# Output of a DFT surrogate for known or invented materials

With ML-r2SCAN+rVV10, we obtain for P-3m1 CaZn2P2(0001) on Cmc21 Sr2Nb2O7(010) (remark: this method failed a lab check) a work of separation of 0.7 J/m².
Calculations on two-layer PbBi$_2$P$_4$ with ML-r2SCAN+rVV10 (remark: this method failed a lab check) yield a work of separation of 0.37 J/m².
With ML-r2SCAN with HSE06 band edges, we obtain for a Mg-on-vanadium antisite in Mg$_2$V$_2$O$_7$ (P-1) (remark: further charges may be stable) a transition level above valence band (+1/0) of 1.4 eV.
With ML-r2SCAN+rVV10, we obtain for orthorhombic YGe (111) deposited on orthorhombic BiNbO$_4$ (010) (remark: this method failed a lab check) a work of separation of 1.3 J/m².
With ML-r2SCAN, we obtain for Dy$_2$HfO$_5$(021) surface (Cmcm) a surface energy of 1.1 J/m2.
With ML-r2SCAN+rVV10, we obtain for a neutral S monovacancy in Si$_4$Mo$_4$Se$_7$S$_8$O (P2$_1$) (under sulfur-rich conditions) a formation energy of 2.9 eV.
With ML-r2SCAN, we obtain for Y$_{0.62}$La$_{0.31}$Al$_{0.07}$O$_{0.734}$N$_{0.51}$ glass (remark: a learned potential made the glass) a static dielectric constant of 23.
With ML-RPBE, we obtain for the (110) surface of MgAu7 (Fm-3m) an adsorption energy of CO by RPBE of -0.2 eV.